Estimated by a model fitted to DFT

CuAl(11-2) on a Sc2C(01-11) substrate by ML-predicted r2SCAN+rVV10 => ideal work of separation (W_sep) 2.67 J m-2
LiGa(111) on a V6Si5(011) substrate by ML-predicted r2SCAN+rVV10 => ideal work of separation (W_sep) 1.72 J m-2
CuAl2(101) on a CaGeN2(110) substrate by ML-predicted r2SCAN+rVV10 (remark: this method failed a lab check: work of separation) => ideal work of separation (W_sep) 1.63 J m-2
TiAlN2(001) [rock salt (100)] on an OsP2(101) substrate by ML-predicted r2SCAN+rVV10 (remark: this method failed a lab check: work of separation) => ideal work of separation (W_sep) 2.61 J m-2
Sr2Ge(010) on a BaAgSb(0001) substrate by ML-predicted r2SCAN+rVV10 => ideal work of separation (W_sep) 0.77 J m-2
Re(0001) on top of ilmenite-structured MgTiO3(0001) by ML-predicted r2SCAN+rVV10 (remark: this method failed a lab check: a work of adhesion's change between two substrates) => separation work 0.94 J m-2
BaH2(100) on a CaZn2As2(10-11) substrate by ML-predicted r2SCAN+rVV10 => ideal work of separation (W_sep) 1.05 J m-2
HoTl(110) on an Y3Ge5(001) substrate by ML-predicted r2SCAN+rVV10 => ideal work of separation (W_sep) 1.84 J m-2
R-3m MoB2(10-11) on P42/mnm MgF2(100) by ML-predicted r2SCAN+rVV10 (remark: this method failed a lab check: work of separation) => ideal work of separation (W_sep) 0.84 J m-2
P21/c Pb2O3(10-1) on F-43m TiCoSb(110) by ML-predicted r2SCAN+rVV10 => ideal work of separation (W_sep) 3.68 J m-2
Pd13Te3(100) on a MgSe2(100) substrate by ML-predicted r2SCAN+rVV10 (remark: this method failed a lab check: work of separation) => ideal work of separation (W_sep) 1.5 J m-2
Fe3C(110) on a Mo3B2(100) substrate by ML-predicted r2SCAN+rVV10 => ideal work of separation (W_sep) 4.51 J m-2